## Rb3TlIn3GaSe8 (space group P6_3)
an ML model of an optimally tuned hybrid with spin-orbit coupling results
predicted energy band gap: 3.14 eV

## CsLaAs2S7 (space group R-3)
ML-HSE06 results
predicted energy band gap: 2.99 eV

## Na2Nd3B3Pb2O12 (space group C2/m)
ML-HSE06 results
remark: 4f levels left out
predicted energy band gap: 4.35 eV

## Tl2Zn4TeMoSe7 (space group Cm)
ML-G0W0 with spin-orbit coupling results
predicted energy band gap: 1.22 eV